{"formula": "Sr2Sn3O8", "sg": "C2/m", "case": "(31-1) surface", "xc": "ML-r²SCAN", "surface formation energy [J/m2]": 0.9}
{"formula": "AlAsP (P content 12.5%)/HgZnS (Hg content 18.75%), coherently strained to (001)-oriented GaAs", "xc": "ML-HSE06 with spin–orbit coupling", "remark": "this method failed a lab check", "conduction-band offset (Hg0.1875Zn0.8125S minus AlAs0.875P0.125) [eV]": -0.4}